Values estimated by a neural network for possibly hypothetical materials (not calculations)

ML-r2SCAN and r2SCAN+rVV10 run on YTeO6N [Cmce, no. 64] finished: reflectance below the gap = 0.084
ML-hybrid DFT (HSE06) run on Cd10Zn5Mg5S12O8 [Pnma, no. 62] finished: reflectance below the gap = 0.139
ML-hybrid DFT (HSE06) run on NaO3 [Imm2] finished: reflectance below the gap = 0.0419
ML-DFT (r2SCAN) run on Ga2Zr2Sr3SiN8 [Pnna, no. 52] finished: reflectance below the gap = 0.171
ML-DFT (r2SCAN) run on SrHClF2 [Pnnm, no. 58] finished: reflectance below the gap = 0.0449
ML-DFT (r2SCAN) run on Tl2BaO4 [I41, no. 80] finished: reflectance below the gap = 0.157
ML-hybrid DFT (HSE06) run on CsBS3 [P21/c, no. 14] finished: reflectance below the gap = 0.099
ML-hybrid DFT (HSE06) run on CuLaBaTe3 [Cmcm, no. 63] finished: reflectance below the gap = 0.212